Surrogate-model predictions

dimolybdenum carbide (101) covered by beryllium(0001) was studied in ML-predicted r2SCAN+rVV10 (remark: this method has passed no lab check, and failed one on pairs that react), where its interfacial cleavage energy equals 3.6 J/m².
Within ML-predicted r2SCAN+rVV10, AuSn(10-10) with an iron rhodium (100) overlayer is found to have a work of separation (WoS) of 2.65 J/m².
barium peroxide (001) with a zinc diarsenide (100) overlayer was studied in ML-predicted r2SCAN+rVV10, where its work of separation (WoS) equals 1.08 J/m².
copper(111) with a TmIn$_3$(100) overlayer was studied in ML-predicted r2SCAN+rVV10, where its work of separation (WoS) equals 2.48 J/m².
bismuth oxytelluride (101) with a ThNi$_2$(10-10) overlayer was studied in ML-predicted r2SCAN+rVV10 (remark: this method failed a lab check: work of separation), where its work of separation (WoS) equals 2.08 J/m².
Within ML-predicted r2SCAN+rVV10, sodium magnesium fluoride (010) with a rhodium(111) overlayer (remark: this method failed a lab check: work of separation) is found to have a work of separation (WoS) of 0.65 J/m².
Within ML-predicted r2SCAN+rVV10, Co$_2$FeAl(111) with a Pd$_7$Se$_4$(010) overlayer is found to have a work of separation (WoS) of 3.11 J/m².
Ti-ended pentatitanium trisilicide (10−11) covered by iridium(001) was studied in ML-predicted r2SCAN+rVV10 (remark: this method has passed no lab check, and failed one on pairs that react), where its interfacial cleavage energy equals 6.02 J/m².
CaMg$_2$As$_2$(0001) with a Ti$_3$AlC(111) overlayer was studied in ML-predicted r2SCAN+rVV10 (remark: this method failed a lab check: work of separation), where its work of separation (WoS) equals 1.51 J/m².
Within ML-predicted r2SCAN+rVV10, zinc selenide (110) with a KPrTe$_2$(10-14) overlayer is found to have a work of separation (WoS) of 0.31 J/m².
t-HfO$_2$(001) with a Ba$_2$HfS$_4$(001) overlayer was studied in ML-predicted r2SCAN+rVV10, where its work of separation (WoS) equals 0.94 J/m².
Within ML-predicted r2SCAN+rVV10, Hf-ended hafnium diboride (0001) covered by strontium(001) (remark: this method has passed no lab check, and failed one on pairs that react) is found to have an interfacial cleavage energy of 1.67 J/m².
zirconium(10-10) with a CoGa$_3$(100) overlayer was studied in ML-predicted r2SCAN+rVV10, where its work of separation (WoS) equals 3.48 J/m².
In$_6$WO$_{12}$(0001) with a vanadium aluminum carbide (0001) overlayer was studied in ML-predicted r2SCAN+rVV10 (remark: this method failed a lab check: work of separation), where its work of separation (WoS) equals 3.33 J/m².
Within ML-predicted r2SCAN+rVV10, ruthenium dioxide (110) with a ThGe(100) overlayer is found to have a work of separation (WoS) of 3.38 J/m².
Within ML-predicted r2SCAN+rVV10, tantalum nitride (10-10) (P-6m2) with a ZrIr$_3$(111) overlayer is found to have a work of separation (WoS) of 2.93 J/m².